Estimates, from a fitted model

Table. ML-estimated bandgap [electron volts].
Gd3AsS5Br2: 2.53
Mg(CrO3)2: 1.42
Ga0.64Sb1.36Se0.06: 0.61
Rb3In2FeSbSe7: 1.48
Gd2CdS4: 2.51
Ge2H6C3Br4: 3.58
Zr8H16Au2O8Pt: 2.33
RbPbBr0.64Cl2.36: 3.01
K2Cd0.9Cu0.1Se2O6: 3.53
Sr2HoGeO6: 4.80
CoSiN: 1.15
Gd3Si3WCl3O12: 4.03
CsNdHgTe3: 1.68
CoAg4Mo2O9: 2.54
CaFe1.6Al0.4O4: 2.06
KSmSiSe4: 2.60
Rb2Te3S3O16: 3.98
Mg4B6TeO12: 6.63
HfLi2Te3: 0.91
AlAgGeS4: 3.08
Ag2.06Zn0.918Eu0.102Ge0.57Si0.41Se4: 1.88
CaCuBiSe3: 0.92
NaS1.35Se0.6: 2.21
TlAg3As2S5: 1.90